InGaO3 (11-20)/KTbS2 (10-14) stack
functional: ML-r2SCAN+rVV10 with HSE06 band edges
remark: 4f levels left out
VBM of InGaO3 relative to KTbS2: -1.60 eV

magnesium cyanamide (space group P2_1/c)
functional: ML-r2SCAN meta-GGA
electronic dielectric constant: 3.25

intermetallic Y12Zr3Sc8Sn9 (space group R-3m)
functional: ML-r2SCAN meta-GGA
electrical resistivity at 300 K: 121 μΩ·cm

intermetallic ScMg2Cu4 (space group Cmmm)
functional: ML-r2SCAN meta-GGA
formation energy per atom: -0.10 eV per atom

Li in Au at 550 K
functional: ML-r2SCAN meta-GGA
Gibbs energy of GB segregation: -0.08 eV

a-Al2O3 with a La3Sb metal gate
functional: ML-r2SCAN meta-GGA
remark: a learned potential made the glass
rigid work of separation: 2.71 J/m2

intermetallic Mn4Ni15Ga (space group P4/mmm)
functional: ML-r2SCAN meta-GGA
estimated bandgap: 0.00 eV

AuPd5Si2 (gold palladium silicide) (space group Immm)
functional: ML-r2SCAN meta-GGA
K0: 165 GPa

Ca5Sb3F (space group I4/mcm), F interstitial migration, ion charge: -1, path: the easiest
functional: ML-HSE06 on a learned potential's paths
migration energy: 0.61 eV

ZnSi16O32 (space group P2/m)
functional: ML-r2SCAN meta-GGA
r2SCAN high-frequency relative permittivity: 2.30

intermetallic Sr4Mg5Ag5 (space group C2/m)
functional: ML-r2SCAN meta-GGA
shear modulus of elasticity: 14.7 GPa

CaBr2 (010)/TiC (100) interface
functional: ML-r2SCAN+rVV10
remark: this method failed a lab check
W_sep: 0.36 J/m2

non-crystalline Si0.5Al0.5O1.006N0.496
functional: ML-r2SCAN meta-GGA
remark: a learned potential made the glass
estimated Eg including tail states: 3.50 eV

Ca5Ni2BiO9 (space group I4mm), Co on Ni's site
functional: ML-r2SCAN with HSE06 band edges
remark: further charges may be stable
E(0/+) - E_VBM: 0.64 eV

NbReO6 (niobium rhenium oxide) (space group R3), (14-50) face, from the bulk band edges
functional: ML-HSE06 hybrid DFT
VBM depth below vacuum: 9.70 eV

HfPbO4 (hafnium lead oxide) (space group I4_1md), (110) face
functional: ML-r2SCAN meta-GGA
VBM depth below vacuum: 7.65 eV